Estimated by a model fitted to DFT

[ML-hybrid DFT (HSE06)] elemental silicon, defect pair of nickel in an interstitial position and a substitutional gold atom (Ni_{i}–Au_{Si}) (remark: shallow levels aren't counted): (0/-) CTL above the VBM = 0.61 eV
[ML-estimated hybrid DFT (HSE06)] monoclinic indium gallium zinc oxide (space group P2/m), defect pair of zinc-site tin and an indium antisite on the gallium site (Sn_{Zn}–In_{Ga}), an ordered alloy (remark: shallow levels aren't counted): (2+/+) CTL above the VBM = 2.94 eV
[surrogate hybrid DFT (HSE06)] Si2N2O (space group Cmc21), Al on Si's site next to Cl on O's site (remark: shallow levels aren't counted): (+/0) CTL above the VBM = 0.15 eV
[ML-predicted hybrid DFT (HSE06)] alpha-quartz germanium(IV) oxide (space group P3121), defect pair of nickel in an interstitial position and oxygen-site nitrogen (Ni_{i}–N_{O}) (remark: shallow levels aren't counted): (+/0) CTL above the VBM = 3.53 eV
[ML-hybrid DFT (HSE06)] 4H-carborundum, defect pair of carbon-site oxygen and carbon-site chlorine (O_{C}–Cl_{C}) (remark: shallow levels aren't counted): (5+/3+) CTL above the VBM = 0.49 eV
[ML-hybrid DFT (HSE06)] monoclinic zirconium(IV) oxide (space group P21/c), defect pair of chlorine in an interstitial position and zirconium-site gallium (Cl_{i}–Ga_{Zr}) (remark: shallow levels aren't counted): (+/0) CTL above the VBM = 1.14 eV
[ML-estimated hybrid DFT (HSE06)] wurtzite GaN (space group P63mc), Ag on Ga's site next to Cu on Ga's site (remark: shallow levels aren't counted): (-/2-) CTL above the VBM = 1.36 eV
[estimated hybrid DFT (HSE06)] diamond-cubic Ge (space group Fd-3m), In on Ge's site next to interstitial Fe (remark: shallow levels aren't counted): (+/0) CTL above the VBM = 0.02 eV
[estimated hybrid DFT (HSE06)] rutile titanium(IV) oxide, defect pair of nitrogen in an interstitial position and oxygen-site sulfur (N_{i}–S_{O}) (remark: shallow levels aren't counted): (7+/5+) CTL above the VBM = 1 eV
[estimated hybrid DFT (HSE06)] 2H-moly disulfide (space group P63/mmc), defect pair of molybdenum-site lithium and sulfur-site carbon (Li_{Mo}–C_{S}) (remark: shallow levels aren't counted): (-/2-) CTL above the VBM = 1.15 eV
[ML-hybrid DFT (HSE06)] alpha-aluminum(III) oxide (space group R-3c), defect pair of nitrogen in an interstitial position and aluminum-site niobium (N_{i}–Nb_{Al}) (remark: shallow levels aren't counted): (3+/2+) CTL above the VBM = 1.67 eV
[ML-hybrid DFT (HSE06)] rutile tin(IV) oxide, defect pair of tin-site silicon and tin-site boron (Si_{Sn}–B_{Sn}) (remark: shallow levels aren't counted): (2+/+) CTL above the VBM = 0.38 eV